Estimated by a model fitted to DFT

[ML-predicted HSE06] w-AlN, Ge at an Al site next to an Al interstitial: binding energy when E_F lies at mid-gap = -0.66 eV
[ML-predicted HSE06] HfO2 (Pca21), one Nb atom in place of a host Hf atom immediately neighbouring the Al-on-Hf substitution: binding energy (positive if they attract) (Al_Hf(-1) + Nb_Hf(-4) → Al_Hf–Nb_Hf(-5)) = -0.26 eV
[surrogate HSE06] 3C-SiC, one Cr atom in an interstitial position next to N substituting for C: binding energy (positive if they attract) (between neutral defects) = 0.46 eV
[ML-estimated HSE06] α-GaN, nearest-neighbor pair of an extra, interstitial lithium atom and molybdenum in place of one gallium atom: binding energy of the 0 complex = 0.41 eV
[surrogate HSE06] β-Ga2O3, Mn_i-O_i complex: pair binding energy at total charge -1 = 1.59 eV